Crystal & Functional & Remark & Work of separation W$_{sep}$ [J m-2] \\
\hline
cubic TaC (100) on top of L12 NbRh$_3$ (111) & ML-r²SCAN+rVV10 & this method failed a lab check & 3.5 \\
I4/mmm ZrH2(112) on Immm LiC(011) & ML-r²SCAN+rVV10 & this method failed a lab check & 1.1 \\
cubic TaN (100) on top of cubic Rb$_2$Te (111) & ML-r²SCAN+rVV10 & this method failed a lab check & 0.4 \\
tetragonal Mo$_2$B (101) on top of cubic BaSnO$_3$ (100) & ML-r²SCAN+rVV10 & this method failed a lab check & 2.9 \\
monoclinic As$_2$Te$_3$ (100) on top of orthorhombic Si$_2$N$_2$O (010) & ML-r²SCAN+rVV10 & this method failed a lab check & 0.5 \\
P-43m Cu3TaTe4(110) on Fd-3m Ge(100), fit 2 & ML-r²SCAN+rVV10 & this method failed a lab check & 0.8 \\
R-3m RbLaO2(10-11) on Fm-3m NiO(100) & ML-r²SCAN+rVV10 & this method failed a lab check & 0.7 \\
AlB2-type YSi$_2$ (10$\bar{1}$1) on top of zinc-blende AlSb (111)A, coincidence cell 3 & ML-r²SCAN+rVV10 & this method failed a lab check & 1.1 \\
cubic TiNiSn (110) on top of trigonal SrMg$_2$Sb$_2$ (0001) & ML-r²SCAN+rVV10 & this method failed a lab check & 1.6 \\
R-3m RbDyO2(10-14) on P4/nmm BiOCl(001) & ML-r²SCAN+rVV10 & this method failed a lab check & 0.3 \\
Fm-3m SnF3(110) on Pna21 BiInO3(010) & ML-r²SCAN+rVV10 & this method failed a lab check & 1.2 \\
cubic LaP (100) on top of rhombohedral RbYS$_2$ (10$\bar{1}$4) & ML-r²SCAN+rVV10 & this method failed a lab check & 0.7 \\
orthorhombic MgB$_4$ (100) on top of rock-salt MgO (100) & ML-r²SCAN+rVV10 & this method failed a lab check & 0.8 \\
Fm-3m Th(100) on R-3m Sb(0001), fit 2 & ML-r²SCAN+rVV10 & this method failed a lab check & 1.7 \\
MoSi2-type OsAl$_2$ (001) on top of orthorhombic AlGaN$_2$ (100) [wurtzite (11-20)] & ML-r²SCAN+rVV10 & this method failed a lab check & 2.6 \\
antifluorite Rh$_2$P (111) on top of monoclinic TaON (100) & ML-r²SCAN+rVV10 & this method failed a lab check & 1.3 \\
Ia-3 Y2O3(110) on Pm-3m LaAlO3(110) & ML-r²SCAN+rVV10 & this method failed a lab check & 1.7 \\
rhombohedral LaAlO$_3$ (01$\bar{1}$2) on top of zinc-blende ZnTe (110) & ML-r²SCAN+rVV10 & this method failed a lab check & 1.0 \\
cubic SrTiO$_3$ (100) on top of orthorhombic TiSi (001) & ML-r²SCAN+rVV10 & this method failed a lab check & 1.8 \\
Fm-3m Xe(100) on Pnnm RuSb2(010) & ML-r²SCAN+rVV10 & this method failed a lab check & 0.2 \\
Fm-3m Pd(100) on P21/m MoTe2(001) & ML-r²SCAN+rVV10 & this method failed a lab check & 1.8 \\
zinc-blende ZnTe (110) on top of tetragonal Ba$_4$As$_2$O (001) & ML-r²SCAN+rVV10 & this method failed a lab check & 0.6 \\
hexagonal Ti$_5$Si$_3$ (10$\bar{1}$0) on top of β-NaN$_3$ (11$\bar{2}$0) & ML-r²SCAN+rVV10 & this method failed a lab check & 2.4 \\
Pm-3m RuAl(100) on I4/mcm Hf2Si(211) & ML-r²SCAN+rVV10 & this method failed a lab check & 6.0 \\
cubic Li$_2$S (110) on top of tetragonal BaSrTi$_2$O$_6$ (100) [perovskite (110)] & ML-r²SCAN+rVV10 & this method failed a lab check & 1.2 \\
Fm-3m Li2S(110) on I-42d ZnGeAs2(100) & ML-r²SCAN+rVV10 & this method failed a lab check & 0.6 \\
R-3m CuInO2(01-12) on F-43m GaAs(110) & ML-r²SCAN+rVV10 & this method failed a lab check & 0.8 \\
cubic PtSn$_2$ (111) on top of trigonal HfS$_2$ (0001) & ML-r²SCAN+rVV10 & this method failed a lab check & 0.4 \\
hexagonal Hf$_2$S (10$\bar{1}$2) on top of tetragonal Ta$_2$Ni (110) & ML-r²SCAN+rVV10 & this method failed a lab check & 4.5 \\
hexagonal LiPd (10$\bar{1}$0) on top of cubic BeS (110) & ML-r²SCAN+rVV10 & this method failed a lab check & 1.1 \\
P21/c Ca3WO6(010) on Pnma SrRuO3(010) & ML-r²SCAN+rVV10 & this method failed a lab check & 2.5 \\
hexagonal WN (10$\bar{1}$0) on top of hexagonal ZnO (11$\bar{2}$0) & ML-r²SCAN+rVV10 & this method failed a lab check & 1.4 \\